Compound, Theory, Remark, Work of separation [J/m²]
Ti(0001)/MoB2(10−14), ML-r²SCAN+rVV10, this method failed a lab check, 5.24
Rh(111)/PtSi(011), ML-r²SCAN+rVV10, this method failed a lab check, 3.83